Machine-learning estimates, not calculations

Calculations on an orthorhombic ZrGe₂(010)/cubic BeS(100) junction with ML-predicted r2SCAN+rVV10 (remark: this method failed a lab check: work of separation) yield a work of separation of 1.35 J/m². Calculations on a hexagonal La(0001)/β′-NbRu(101) junction with ML-predicted r2SCAN+rVV10 yield a work of separation of 3.02 J/m². Calculations on a TaN(10-11) (P-6m2)/C49 ZrSi₂(010) junction with ML-predicted r2SCAN+rVV10 yield a work of separation of 4.32 J/m². Calculations on an orthorhombic RuB₂(110)/cubic Laves phase PrPt₂(110) junction with ML-predicted r2SCAN+rVV10 yield a work of separation of 3.51 J/m².